Output of a DFT surrogate for real and hypothetical materials (not calculations):

[ML-r²SCAN] rhombohedral Nd6TcO12 in R-3, (10-10)-oriented surface, from the bulk band edges (remark: 4f levels left out): ionization energy = 3.89 eV